Properties predicted by machine learning for known or invented materials:

amorphous 74.2SiO2·13.8La2O3·10.1Y2O3·1.9Sc2O3 by ML-HSE (remark: a learned potential made the glass) => predicted gap with tail states 5.8 eV
glassy S0.64As0.27Ga0.09 by ML-HSE (remark: a learned potential made the glass) => predicted gap without tail states 2.5 eV
amorphous Y56Si24Sc11Al9 oxide by ML-HSE (remark: a learned potential made the glass) => predicted gap with tail states 5.4 eV
glassy silicon lanthanum aluminum oxynitride (Si0.63La0.2Al0.17O1.483N0.222) by ML-r²SCAN (remark: a learned potential made the glass) => predicted gap with tail states 3.7 eV
glassy silicon tantalum scandium oxynitride (Si0.74Ta0.18Sc0.08O1.248N0.535) by ML-HSE (remark: a learned potential made the glass) => predicted gap with tail states 3.6 eV
amorphous Mg66As25Sc9 oxynitride with 11% N by ML-HSE (remark: a learned potential made the glass) => predicted gap with tail states 4.0 eV
glassy silicon titanium lanthanum oxynitride (Si0.72Ti0.16La0.12O1.094N0.564) by ML-r²SCAN (remark: a learned potential made the glass) => predicted gap with tail states 2.1 eV
glassy aluminum lanthanum strontium oxynitride (Al0.43La0.33Sr0.24O1.004N0.251) by ML-r²SCAN (remark: a learned potential made the glass) => predicted gap with tail states 2.7 eV